Machine-learning estimates, not calculations

ML-predicted HSE06 hybrid DFT gives the Be-As pair (Be_{Hf}–As_{Hf}) in monoclinic hafnium dioxide (No. 14) a complex binding energy ((As_{Hf}-Be_{Hf})′′′′′ from As_{Hf}′′′ + Be_{Hf}′′, positive if bound) of -0.58 eV.